CuZn(110) on BaF2(110)
functional: ML-r2SCAN+rVV10
remark: this method failed a lab check
interface separation energy: 0.4 J m⁻²

TiN(001) on O-ended PdCoO2(0001) (delafossite structure)
functional: ML-r2SCAN+rVV10
remark: this method failed a lab check
interface separation energy: 2.9 J m⁻²

Ru(0001) on WC-ended W2C(110) (ζ-Fe2N structure)
functional: ML-r2SCAN+rVV10
remark: this method failed a lab check
interface separation energy: 5.0 J m⁻²

TiAl(101) on N-terminated MoN(11−20)
functional: ML-r2SCAN+rVV10
remark: this method failed a lab check
interface separation energy: 3.5 J m⁻²

CuAu(101) on Re-terminated ReB2(0001)
functional: ML-r2SCAN+rVV10
remark: this method failed a lab check
interface separation energy: 3.6 J m⁻²

Al(001) on V-ended V2AlC(0001) (211 MAX structure)
functional: ML-r2SCAN+rVV10
remark: this method failed a lab check
interface separation energy: 4.2 J m⁻²

Cr(110) on TiAl-terminated Ti3AlC(001)
functional: ML-r2SCAN+rVV10
remark: this method failed a lab check
interface separation energy: 3.3 J m⁻²

Ir(111) on Ti2N(110) (anti-rutile structure)
functional: ML-r2SCAN+rVV10
remark: this method failed a lab check
interface separation energy: 4.6 J m⁻²

Ni(001) on BaSO4(100)
functional: ML-r2SCAN+rVV10
remark: this method failed a lab check
interface separation energy: 0.7 J m⁻²

Pd(111) on Ta-terminated tungsten carbide-type TaN(0001)
functional: ML-r2SCAN+rVV10
remark: this method failed a lab check
interface separation energy: 5.8 J m⁻²

Ir(001) on WO2(111)
functional: ML-r2SCAN+rVV10
remark: this method failed a lab check
interface separation energy: 2.7 J m⁻²

Ag(001) on zinc blende-type SiC(110)
functional: ML-r2SCAN+rVV10
remark: this method failed a lab check
interface separation energy: 1.8 J m⁻²

Nb(110) on W-terminated WC(0001)
functional: ML-r2SCAN+rVV10
remark: this method failed a lab check
interface separation energy: 5.2 J m⁻²

Ir(111) on MgB-terminated MgB2(10−14)
functional: ML-r2SCAN+rVV10
remark: this method failed a lab check
interface separation energy: 3.7 J m⁻²

V(110) on HfSiO4(101) (zircon structure)
functional: ML-r2SCAN+rVV10
remark: this method failed a lab check
interface separation energy: 2.1 J m⁻²

Ag(001) on YAlO3(001)
functional: ML-r2SCAN+rVV10
remark: this method failed a lab check
interface separation energy: 0.9 J m⁻²